At the ML-r2SCAN+rVV10 with HSE06 band edges level, B1 KF(100) grown on tetragonal BaTiO3(110) shows a valence-band edge of KF above that of BaTiO3 of -2.69 eV.
According to ML-r2SCAN+rVV10 with HSE06 band edges, Fd-3m Ca2Nb2O7(110) on P63/mmc GaSe(0001) has a valence-band edge of Ca2Nb2O7 above that of GaSe of -0.37 eV.
At the ML-r2SCAN+rVV10 with HSE06 band edges level, F-43m InP(110) on P4/mmm K2PdCl4(001) shows a valence-band edge of InP above that of K2PdCl4 of 0.82 eV.
According to ML-r2SCAN+rVV10 with HSE06 band edges, cubic HfO2(110) grown on tetragonal Ag2BaGeS4(100) has a valence-band edge of HfO2 above that of Ag2BaGeS4 of -2.62 eV.
According to ML-r2SCAN+rVV10 with HSE06 band edges, anti-K2NiF4-type Ca4Bi2O(001) grown on trigonal Cs2PtC2(10-10) has a valence-band edge of Ca4Bi2O above that of Cs2PtC2 of -0.46 eV.
According to ML-r2SCAN+rVV10 with HSE06 band edges, B1 KF(100) grown on tetragonal CuGaSe2(110), coincidence cell 2 has a valence-band edge of KF above that of CuGaSe2 of -3.54 eV.
At the ML-r2SCAN+rVV10 with HSE06 band edges level, monoclinic MgV2O6(001) grown on zinc-blende BN(111)B, coincidence cell 2 shows a valence-band edge of MgV2O6 above that of BN of -2.50 eV.
At the ML-r2SCAN+rVV10 with HSE06 band edges level, hexagonal BeO(11-20) grown on tetragonal Ba2ZnN2(110) shows a valence-band edge of BeO above that of Ba2ZnN2 of -3.71 eV.
At the ML-r2SCAN+rVV10 with HSE06 band edges level, cubic CaSe(100) grown on cubic BaF2(111) shows a valence-band edge of CaSe above that of BaF2 of 4.99 eV.
According to ML-r2SCAN+rVV10 with HSE06 band edges, P-3m1 MgBr2(0001) on R-3 BaSnF6(11-20) has a valence-band edge of MgBr2 above that of BaSnF6 of 3.12 eV.
At the ML-r2SCAN+rVV10 with HSE06 band edges level, 4H-CdBr2(0001) [4H polytype] grown on monoclinic Gd3BiO3(001) (remark: 4f levels left out) shows a valence-band edge of CdBr2 above that of Gd3BiO3 of -4.31 eV.
At the ML-r2SCAN+rVV10 with HSE06 band edges level, cubic SrS(100) grown on trigonal SrMg2As2(0001) shows a valence-band edge of SrS above that of SrMg2As2 of -1.77 eV.
At the ML-r2SCAN+rVV10 with HSE06 band edges level, TiO2(110) [P42/mnm] grown on cubic Ge(111) shows a valence-band edge of TiO2 above that of Ge of -2.78 eV.
According to ML-r2SCAN+rVV10 with HSE06 band edges, P4/nmm SrHBr(001) on P-3m1 SnS2(0001), fit 2 has a valence-band edge of SrHBr above that of SnS2 of 0.41 eV.
According to ML-r2SCAN+rVV10 with HSE06 band edges, chalcopyrite MgGeAs2(100) grown on orthorhombic Bi2TeO6(110) has a valence-band edge of MgGeAs2 above that of Bi2TeO6 of 2.41 eV.
At the ML-r2SCAN+rVV10 with HSE06 band edges level, t-ZrO2(100) grown on orthorhombic Sr2Si(001) shows a valence-band edge of ZrO2 above that of Sr2Si of -4.44 eV.
According to ML-r2SCAN+rVV10 with HSE06 band edges, tetragonal Bi2OS2(001) grown on cubic NaF(100) has a valence-band edge of Bi2OS2 above that of NaF of 3.50 eV.
According to ML-r2SCAN+rVV10 with HSE06 band edges, tetragonal SrS2(112) grown on orthorhombic BiInO3(010), coincidence cell 2 has a valence-band edge of SrS2 above that of BiInO3 of 1.84 eV.
According to ML-r2SCAN+rVV10 with HSE06 band edges, rhombohedral RbErS2(10-14) grown on rhombohedral RbDyS2(10-11) (remark: 4f levels left out) has a valence-band edge of RbErS2 above that of RbDyS2 of 0.43 eV.
According to ML-r2SCAN+rVV10 with HSE06 band edges, cubic NaF(100) grown on hexagonal Li3As(10-11) has a valence-band edge of NaF above that of Li3As of -6.00 eV.
At the ML-r2SCAN+rVV10 with HSE06 band edges level, Pnma YScO3(001) on P2/c GdTaO4(001) (remark: 4f levels left out) shows a valence-band edge of YScO3 above that of GdTaO4 of 0.62 eV.
According to ML-r2SCAN+rVV10 with HSE06 band edges, tetragonal LaOCl(001) grown on cubic CaS(100) has a valence-band edge of LaOCl above that of CaS of -2.21 eV.
According to ML-r2SCAN+rVV10 with HSE06 band edges, P63/mmc WSe2(0001) on P213 ZrOS(110) has a valence-band edge of WSe2 above that of ZrOS of 1.70 eV.
According to ML-r2SCAN+rVV10 with HSE06 band edges, tetragonal Ba2ZrO4(001) grown on half-Heusler DyNiSb(100) (remark: 4f levels left out) has a valence-band edge of Ba2ZrO4 above that of DyNiSb of -3.30 eV.
According to ML-r2SCAN+rVV10 with HSE06 band edges, trigonal ZrS2(0001) grown on trigonal MgBr2(0001) has a valence-band edge of ZrS2 above that of MgBr2 of 1.05 eV.
At the ML-r2SCAN+rVV10 with HSE06 band edges level, tetragonal BiOCl(001) grown on rhombohedral B(10-11), coincidence cell 2 shows a valence-band edge of BiOCl above that of B of -3.21 eV.
At the ML-r2SCAN+rVV10 with HSE06 band edges level, orthorhombic LaBO3(101) grown on orthorhombic BiNbO4(110), coincidence cell 3 shows a valence-band edge of LaBO3 above that of BiNbO4 of -0.02 eV.
At the ML-r2SCAN+rVV10 with HSE06 band edges level, I-42d MgGeP2(110) on Fm-3m PbS(100) shows a valence-band edge of MgGeP2 above that of PbS of -0.46 eV.
According to ML-r2SCAN+rVV10 with HSE06 band edges, B1 LiF(100) grown on NaCl-type TbN(100) (remark: 4f levels left out) has a valence-band edge of LiF above that of TbN of -5.93 eV.
According to ML-r2SCAN+rVV10 with HSE06 band edges, Pnma MgB4(100) on Fm-3m ThO2(111) has a valence-band edge of MgB4 above that of ThO2 of 4.57 eV.
At the ML-r2SCAN+rVV10 with HSE06 band edges level, ilmenite-type CaSnO3(0001) grown on cubic ZnGa2O4(100) shows a valence-band edge of CaSnO3 above that of ZnGa2O4 of 0.69 eV.
At the ML-r2SCAN+rVV10 with HSE06 band edges level, Amm2 BaTiO3(100) on F-43m GaSb(100) shows a valence-band edge of BaTiO3 above that of GaSb of -3.41 eV.